Surrogate-model predictions

| Formula | Method | Remark | Result |
|---|---|---|---|
| film of cubic Co2MnSi(110) on rock-salt CdO(100) | ML-r2SCAN+rVV10 | this method failed a lab check: work of separation | work of separation per unit area 1.55 J m⁻² |
| film of cubic InAs(100) on cubic CaSe(100) | ML-r2SCAN+rVV10 | - | work of separation per unit area 0.78 J m⁻² |
| film of CsCl-type HoHg(100) on trigonal Ti6O(0001) | ML-r2SCAN+rVV10 | - | work of separation per unit area 3.25 J m⁻² |
| film of orthorhombic Ni2Ge(100) on rock-salt MgO(100) | ML-r2SCAN+rVV10 | this method failed a lab check: work of separation | work of separation per unit area 0.87 J m⁻² |
| film of trigonal Ni2In3(10-10) on tetragonal Ga2Te5(121) | ML-r2SCAN+rVV10 | this method failed a lab check: work of separation | work of separation per unit area 1.32 J m⁻² |
| Fm-3m ZrC(100) on I4/mcm Ba3SiO5(001) | ML-r2SCAN+rVV10 | this method failed a lab check: work of separation | work of separation per unit area 1.02 J m⁻² |
| film of cubic RhSi(110) on cubic Si(110) | ML-r2SCAN+rVV10 | this method failed a lab check: work of separation | work of separation per unit area 2.31 J m⁻² |
| film of hexagonal NiSb(10-11) on hexagonal VB2(10-12) | ML-r2SCAN+rVV10 | - | work of separation per unit area 3.6 J m⁻² |
| film of NaTl-type LiGa(110) on tetragonal ZrAl3(101) | ML-r2SCAN+rVV10 | - | work of separation per unit area 1.93 J m⁻² |
| I41md NbAs(001) on P-62m TaN(10-10) | ML-r2SCAN+rVV10 | - | work of separation per unit area 4.19 J m⁻² |
| Cmc21 Rb2Se3(110) on P-3m1 CaMg2Sb2(0001) | ML-r2SCAN+rVV10 | - | work of separation per unit area 0.38 J m⁻² |
| film of cubic LaMg2(110) on D0a TaNi3(010) | ML-r2SCAN+rVV10 | - | work of separation per unit area 3.59 J m⁻² |
| I-43d Y2C3(100) on Pm-3m RuAl(100) | ML-r2SCAN+rVV10 | - | work of separation per unit area 3.55 J m⁻² |
| film of hexagonal TaB2(10-12) on WC-type MoP(10-10) | ML-r2SCAN+rVV10 | - | work of separation per unit area 3.49 J m⁻² |
| film of orthorhombic Sr3P4(100) on orthorhombic PdSe2(001) | ML-r2SCAN+rVV10 | - | work of separation per unit area 0.79 J m⁻² |
| film of TaN(11-20) (P-62m) on tetragonal CdSnAs2(110) | ML-r2SCAN+rVV10 | this method failed a lab check: work of separation | work of separation per unit area 0.73 J m⁻² |
| film of rhombohedral Pt2Te3(0001) on tetragonal W5Si3(100) | ML-r2SCAN+rVV10 | - | work of separation per unit area 1.2 J m⁻² |
| Fm-3m Au(110) on Pm-3m PbTiO3(100) | ML-r2SCAN+rVV10 | this method failed a lab check: work of separation | work of separation per unit area 0.9 J m⁻² |
| Sb(0001) on Ti-ended Ti2GaC(0001) (211 MAX structure) | ML-r2SCAN+rVV10 | this method has passed no lab check, and failed one on pairs that react | interface separation energy 2.24 J m⁻² |
| film of monoclinic TaSb2(10-1) on rhombohedral KLaTe2(10-14) | ML-r2SCAN+rVV10 | this method failed a lab check: work of separation | work of separation per unit area 0.4 J m⁻² |
| film of tetragonal WSi2(101) on orthorhombic AgCuS(100) | ML-r2SCAN+rVV10 | this method failed a lab check: work of separation | work of separation per unit area 1.83 J m⁻² |
| P63/mmc TaS2(0001) on Pm-3m MgAu(111) | ML-r2SCAN+rVV10 | - | work of separation per unit area 1.59 J m⁻² |
| film of B2 HoRh(111) on antiperovskite Ti3InN(100) | ML-r2SCAN+rVV10 | - | work of separation per unit area 3.56 J m⁻² |
| film of hexagonal TaSi2(0001) on hexagonal Ru(10-11) | ML-r2SCAN+rVV10 | - | work of separation per unit area 5.81 J m⁻² |
| film of tetragonal Cr5B3(101) on bcc K(110) | ML-r2SCAN+rVV10 | - | work of separation per unit area 1.35 J m⁻² |
| film of trigonal Sb2Te(0001) on trigonal MgBe2N2(0001) | ML-r2SCAN+rVV10 | this method failed a lab check: work of separation | work of separation per unit area 0.3 J m⁻² |
| film of hexagonal YB2(11-20) on tetragonal Cu2WS4(001) | ML-r2SCAN+rVV10 | this method failed a lab check: work of separation | work of separation per unit area 1.59 J m⁻² |
| film of hexagonal VB2(10-12) on rhombohedral LiPb(01-12) | ML-r2SCAN+rVV10 | - | work of separation per unit area 2.34 J m⁻² |
| P63/mmc Er(10-10) on Imma BaAg2(011) | ML-r2SCAN+rVV10 | - | work of separation per unit area 1.52 J m⁻² |
| film of hexagonal WC(10-10) on rhombohedral LiRhO2(10-14) | ML-r2SCAN+rVV10 | this method failed a lab check: work of separation | work of separation per unit area 2.91 J m⁻² |
| film of antiperovskite K3OI(100) on monoclinic BiVO4(010) | ML-r2SCAN+rVV10 | - | work of separation per unit area 1.63 J m⁻² |
| film of bcc Ra(100) on tetragonal AgTaF6(001) | ML-r2SCAN+rVV10 | this method failed a lab check: work of separation | work of separation per unit area 1.86 J m⁻² |